Estimated by a model fitted to DFT

monoclinic HfO2, Al_Hf–Co_i complex by ML-estimated HSE06 hybrid DFT => complex binding energy ((Al_Hf-Co_i)••• formed from Al_Hf× + Co_i•••, energy cost of separating the pair) 1.15 eV